These calculated values have been blurred a little, so none is exact

- alpha-quartz SiO2, B_Si-Hf_Si pair: approximate HSE06 binding energy of the -1 complex -0.11 eV
- monoclinic Ga2O3, vacant O site immediately neighbouring the Sn-on-Ga substitution: approximate HSE06 fixed-charge binding energy for Sn_Ga(+1) + v_O(0) → Sn_Ga–v_O(+1) 0.93 eV
- diamond cubic Si [Fd-3m], Al on the Si sublattice and the Al_Si substitutional defect side by side: approximate HSE06 -1/-2 level below the conduction band minimum 0.15 eV
- WSe2 [P63/mmc], P_i in charge state 0, bulk 2H, unpaired electrons: 1: approximate r2SCAN hopping barrier for long-range diffusion (within the (0 0 1) plane) 2.18 eV
- wurtzite ZnO, +3 state of Ta_i: approximate HSE06 (remark: In r2SCAN a form with the displaced host atom further from the guest, or the host further rearranged, lies up to 0.6 eV below the lowest compact form; In r2SCAN, at the highest saddle, a mostly filled level lies 0.18 eV above the host's conduction edge, so with that method's gap the defect may not hold this charge there) rate-limiting migration barrier (within the (0 0 1) plane) 1.49 eV
- wurtzite AlN [P63mc], V_N vacancy paired with interstitial H: approximate HSE06 (remark: the atom fills the vacancy) +2/0 level relative to the VBM 3.48 eV
- fluorite CaF2, extra, interstitial hydrogen atom paired with a hydrogen atom at an interstitial site: approximate HSE06 association energy for H_i(+1) + H_i(+1) → H_i–H_i(+2) -0.05 eV
- 4H-SiC [P63mc], nearest-neighbour configuration of the H_i defect and Ga on the Si sublattice: approximate HSE06 reaction energy gain for Ga_Si(-1) + H_i(-1) → Ga_Si–H_i(-2) -0.24 eV
- Co [P63/mmc], Re(Co) diffusing via V(Co), hcp: approximate r2SCAN migration barrier (in all three dimensions) 0.29 eV
- zinc-blende GaAs, Be_Ga-V_Ga complex: approximate HSE06 (remark: Be_Ga–v_Ga can rearrange into a lower defect) transition level above valence band (-3/-4) 1.24 eV
- monoclinic ZrO2, Sc on the Zr sublattice paired with Ti occupying one Zr site at nearest-neighbour distance: approximate HSE06 binding energy (attraction positive) for Sc_Zr(-1) + Ti_Zr(0) → Sc_Zr–Ti_Zr(-1) 0.02 eV
- BAs, Ru interstitial, q = 0, zinc-blende, unpaired electrons: 2: approximate r2SCAN hopping barrier for long-range diffusion (in all three dimensions) 2.39 eV
- corundum (Al2O3), substitutional fluorine on the oxygen sublattice beside a fluorine atom occupying an oxygen site: approximate HSE06 binding energy, neutral complex from neutral partners 2.26 eV
- Y2O3 [Ia-3], migration of interstitial Mo, bixbyite, charge +2, unpaired electrons: 2: approximate HSE06 (remark: If the spin changes on the way, to 4 unpaired electrons, the barrier in r2SCAN could be as low as 2.21 eV; If the spin changes on the way, to 4 unpaired electrons, the barrier in HSE06 could be as low as 2.28 eV) migration barrier (in all three dimensions) 2.67 eV
- bixbyite In2O3, single F atom replacing O and C occupying one O site on neighbouring sites: approximate HSE06 (remark: the host may rearrange around C_O–F_O(+5); C_O–F_O(+5) may not be converged; the host may rearrange around C_O(+4)) pair binding energy at total charge +5 -1.55 eV
- polar orthorhombic HfO2, interstitial O: approximate HSE06 (remark: the host may rearrange around O_i(+2)) ε(+2/0) above the valence band maximum 0.7 eV
- cubic Sc2O3 [Ia-3], Sc monovacancy adjacent to the Al-on-Sc substitution: approximate HSE06 (remark: the host may rearrange around Al_Sc–v_Sc(+2); the host may rearrange around Al_Sc–v_Sc(+1)) ε(+2/+1) − E_V 0.38 eV
- rutile SnO2, Sn vacancy beside Nb in place of one Sn atom: approximate HSE06 (remark: Nb_Sn–v_Sn can rearrange into a lower defect) ε(-2/-3) measured down from the conduction band edge 0.51 eV
- ZnSe, mobile interstitial Ta [+2], zinc-blende, unpaired electrons: 3: approximate r2SCAN (remark: If the spin changes on the way, to 1 unpaired electrons, the barrier in r2SCAN could be as low as 1.30 eV) rate-limiting migration barrier (in all three dimensions) 1.57 eV
- zinc-blende GaSb, Ga substituting for Sb: approximate HSE06 (remark: Ga_Sb(-1) may not be converged) energy of the -1/-2 transition above the valence band top 0.35 eV
- YOF, -3 state of B on Y moving with a neighbouring V_Y, rhombohedral: approximate r2SCAN (remark: The lowest form's or the saddle's largest moves, in the smaller cell and then in HSE06, add up to over 0.8 Å, so HSE06's value is less sure) long-range migration barrier (within the (0 0 1) plane) 3.22 eV
- wurtzite GaN, substitutional Li on the Ga sublattice beside Fe in place of one Ga atom: approximate HSE06 thermodynamic charge transition level (-1/-2) from the valence band 0.66 eV
- hafnon (HfSiO4), Ti substituting for Hf beside N substituting for O: approximate HSE06 transition level above valence band (-2/-3) 7.53 eV
- α-SnO [P4/nmm], nearest-neighbor pair of F on the O site and a F_O substitution: approximate HSE06 binding energy (positive if they attract) (F_O(+1) + F_O(+1) → F_O–F_O(+2)) -0.35 eV